Surrogate-model predictions for materials that may not exist.

Formula	Functional	Remark	Total dielectric constant (electronic + ionic)
melt-quenched amorphous Hf₂₃.₆Zr₅.₉Ta₃.₃O₆₇.₂	ML-r2SCAN	a learned potential made the glass	20.2
amorphous Zr44Ta22Si18Nb16 oxide	ML-r2SCAN	a learned potential made the glass	17.0
melt-quenched amorphous Hf₁₄.₁In₁₂Nb₄.₉Ga₄.₂O₆₄.₈	ML-r2SCAN	a learned potential made the glass	18.0
amorphous Cu86Ti14 oxide	ML-r2SCAN	a learned potential made the glass	16.1